Approximate values from a learned model (not calculations)

When amorphous Co61B16W23 is calculated with ML-r2SCAN meta-GGA (remark: a learned potential made the glass), the density is 12.02 g/cm³.
When BHfOx glass (B:Hf = 88:12) is calculated with ML-r²SCAN+rVV10 (remark: a learned potential made the glass), the density is 2.88 g/cm³.
We ran ML-r²SCAN+rVV10 on TaPbOx glass (Ta:Pb = 80:20) (remark: a learned potential made the glass) and found that its density is 7.76 g/cm³.
We ran ML-r²SCAN+rVV10 on Si–P–Se glass (24 at.% Si, 28 at.% P and 48 at.% Se) (remark: a learned potential made the glass) and found that its density is 3.19 g/cm³.
We ran ML-r2SCAN meta-GGA on glassy Fe–Co–Zr–Ta (39 at.% Fe, 24 at.% Co, 24 at.% Zr and 13 at.% Ta) (remark: a learned potential made the glass) and found that its density is 9.07 g/cm³.
We ran ML-r2SCAN meta-GGA on glassy Fe–Hf–P (57 at.% Fe, 17 at.% Hf and 26 at.% P) (remark: a learned potential made the glass) and found that its density is 8.76 g/cm³.
When Ge–Si–Te glass (13 at.% Ge, 8 at.% Si and 79 at.% Te) is calculated with ML-r²SCAN+rVV10 (remark: a learned potential made the glass), the density is 5.24 g/cm³.
We ran ML-r²SCAN+rVV10 on TiSiOx glass (Ti:Si = 66:34) (remark: a learned potential made the glass) and found that its density is 3.20 g/cm³.
We ran ML-r²SCAN+rVV10 on amorphous Ge3Te45Se52 (remark: a learned potential made the glass) and found that its density is 5.04 g/cm³.
When amorphous Si77Sr23 oxynitride with 19% N is calculated with ML-r²SCAN+rVV10 (remark: a learned potential made the glass), the density is 3.02 g/cm³.
We ran ML-r²SCAN+rVV10 on amorphous Hf52Al34Zr14 oxynitride with 29% N (remark: a learned potential made the glass) and found that its density is 7.39 g/cm³.
When amorphous Ta31As40Te29 is calculated with ML-r²SCAN+rVV10 (remark: a learned potential made the glass), the density is 7.99 g/cm³.
When glassy Co–Fe–W–Ga (51 at.% Co, 32 at.% Fe, 11 at.% W and 6 at.% Ga) is calculated with ML-r2SCAN meta-GGA (remark: a learned potential made the glass), the density is 10.02 g/cm³.
When amorphous Mo51Cu49 oxide is calculated with ML-r²SCAN+rVV10 (remark: a learned potential made the glass), the density is 5.21 g/cm³.
We ran ML-r²SCAN+rVV10 on amorphous B53Mg47 oxynitride with 21% N (remark: a learned potential made the glass) and found that its density is 2.52 g/cm³.
When Ga–Ge–Si–Te glass (59 at.% Ga, 13 at.% Ge, 7 at.% Si and 21 at.% Te) is calculated with ML-r²SCAN+rVV10 (remark: a learned potential made the glass), the density is 5.30 g/cm³.
We ran ML-r²SCAN+rVV10 on zinc indium oxide glass (Zn0.77In0.23O1.115) (remark: a learned potential made the glass) and found that its density is 5.94 g/cm³.
When amorphous Te55N45 is calculated with ML-r2SCAN meta-GGA (remark: a learned potential made the glass), the density is 5.13 g/cm³.
We ran ML-r²SCAN+rVV10 on NbZnOx glass (Nb:Zn = 94:6) (remark: a learned potential made the glass) and found that its density is 4.20 g/cm³.
When Ge–As–Te glass (37 at.% Ge, 28 at.% As and 35 at.% Te) is calculated with ML-r²SCAN+rVV10 (remark: a learned potential made the glass), the density is 5.29 g/cm³.
When iron-tellurium glass (75 at.% Fe and 25 at.% Te) is calculated with ML-r2SCAN meta-GGA (remark: a learned potential made the glass), the density is 7.17 g/cm³.
We ran ML-r²SCAN+rVV10 on silicon magnesium oxynitride glass (Si0.79Mg0.21O0.567N0.816) (remark: a learned potential made the glass) and found that its density is 2.86 g/cm³.
We ran ML-r²SCAN+rVV10 on amorphous Ta63Y20Ga17 oxide (remark: a learned potential made the glass) and found that its density is 7.00 g/cm³.
When Ge0.48Si0.26Zn0.26Ox glass is calculated with ML-r²SCAN+rVV10 (remark: a learned potential made the glass), the density is 3.77 g/cm³.